Properties predicted by machine learning for known or invented materials (not simulated directly).

H3MoNSb3 (Cmc2_1) / ML-r2SCAN+rVV10 / energy of formation: -0.16 eV/atom
Hf4SnPtO12 (P21/m), (001) surface / an ML model of the study of adsorption in HSE06+D4 (starting from r2SCAN's structures) / adsorption energy of NH3 by HSE06+D4: -1.92 eV
Mg5SSe4 (Immm), point defect F(S) / ML-HSE06 hybrid DFT (remark: further charges may be stable) / transition level above valence band (+1/0): 2.76 eV
amorphous Ta70S18Mg12 oxynitride with 38% N / ML-r2SCAN+rVV10 (remark: a learned potential made the glass) / formation energy: -2.21 eV/atom
AgCrF4 (Cmmm) / ML-r2SCAN+U / mean electron mass: 1.34 m_e
Ag2CaZn2 (I4/mmm) / ML-r2SCAN meta-GGA / bulk modulus: 64 GPa
Ca2N/single-layer InSe contact / ML-r2SCAN+rVV10 with HSE06 band edges (remark: this method failed a lab check) / electron barrier: 0.37 eV
Ge2NiPd (Pmc2_1) / ML-r2SCAN meta-GGA / bulk modulus: 141 GPa